1. SrMn<sub>2</sub>O<sub>3</sub> (Cmc2<sub>1</sub>, no. 36): ML-HSE average volume per atom 14.9 Å^3/atom